Output of a DFT surrogate for real and hypothetical materials (not first-principles results):

Y4PaTa3F32 in C2/c | ML-DFT (r2SCAN) | high-frequency dielectric constant: 2.36
CdSiTeSe2 in C2, no. 5 | ML-r²SCAN and r²SCAN+rVV10 | high-frequency dielectric constant: 7.04
BiRhS in P213, no. 198 | ML-DFT (r2SCAN) | high-frequency dielectric constant ε∞ (r2SCAN): 24.6
BaCa2AsP in P2 | ML-hybrid DFT (HSE06) | high-frequency dielectric constant: 6.69
Ra2SrCaSb2O in Immm, no. 71 | ML-r²SCAN and r²SCAN+rVV10 | high-frequency dielectric constant: 7.82
NaV(PO4)F in P-1, no. 2 | ML-r²SCAN+U and HSE06 | high-frequency dielectric constant: 2.89
K3Sr2OsO6 in C2/m | ML-r²SCAN and HSE06 | high-frequency dielectric constant: 3.50
Al14Si3B10C3 in P1 | ML-DFT (r2SCAN) | high-frequency dielectric constant: 13.1